compound & symmetry & system & theory & remark & result \\
\hline
GeHfO$_{4}$ & P2/c & (011) surface plane & ML-DFT-r2SCAN & - & surface formation energy 1.38 J m-2 \\
rhombohedral perovskite-structured LaAlO$_{3}$(11$\bar{2}$0) covered by Sn(100) & - & - & ML-r2SCAN+rVV10 with HSE06 band edges & - & barrier height Φ$_{Bn}$ 1.37 eV \\
Zr$_{8}$Ga$_{3}$Si$_{9}$Ge$_{4}$ & P6$_{3}$ & - & ML-r2SCAN+rVV10 & - & bulk elastic modulus 129 GPa \\
KLaNb$_{4}$O$_{12}$ & Pmc2$_{1}$ & - & ML-DFT-HSE06 & - & predicted electronic band gap 3.72 eV \\
LiYZnAs2 & P3m1 & - & ML-DFT-r2SCAN & - & formation energy from the elements -1.06 eV/atom \\
Pr$_{4}$In$_{2}$Si$_{2}$NiSn$_{5}$ & P4/mmm & - & ML-DFT-r2SCAN & - & plasma frequency 4.13 eV \\
Mg$_{3}$HgSe$_{4}$ & P$\bar{4}$3m & iron at the magnesium position (Fe$_{\mathrm{Mg}}$) & ML-r2SCAN+rVV10 with HSE06 band edges & further charges may be stable & acceptor ionization energy (0/−1) 2.68 eV \\
Na$_{3}$VSe$_{3}$S & R3c & - & ML-r2SCAN+rVV10 & - & shear modulus G 8.2 GPa \\